Surrogate-model predictions

crystal, symmetry, case, functional, remark, result
Al2O3, -, "mobile interstitial Cr with charge +1, corundum", surrogate HSE06, -, diffusion barrier 3.2 eV
HfSiO4, I41/amd, nearest-neighbour pair of Mg occupying one Hf site and a single N interstitial, ML-predicted HSE06, -, binding energy (attraction positive) for Mg_Hf(-2) + N_i(-2) → Mg_Hf–N_i(-4) -1.55 eV
anatase TiO2, I41/amd, Li_i-Li_i pair, ML-predicted HSE06, -, binding energy associated with Li_i(+1) + Li_i(+1) → Li_i–Li_i(+2) -0.03 eV
bulk 2H-MoS2, -, 1NN complex of an extra Be atom between lattice sites with substitutional F on the S site, ML-estimated HSE06, -, binding energy (positive if they attract) (F_S(0) + Be_i(0) → F_S–Be_i(0)) 1.22 eV
CuAu-I ordered InGaAs2, -, "La on the Ga site next to the As vacancy, an ordered alloy", ML-estimated HSE06, -, "energy lowering upon pairing, La_Ga(0) + v_As(+1) → La_Ga–v_As(+1) 0.65 eV"
GeO2, -, "Sb_i^+1, α-quartz", ML-predicted r2SCAN, -, diffusion barrier 0.92 eV
monoclinic HfO2, -, C at a Hf site paired with Ca at a Hf site, ML-estimated HSE06, shallow levels aren't counted, (-2/-4) level measured from the valence band maximum 4.68 eV
diamond, -, nearest-neighbour pair of an interstitial Cl atom and interstitial K, ML-HSE06, shallow levels aren't counted, E(+1/0) − E_VBM 3.24 eV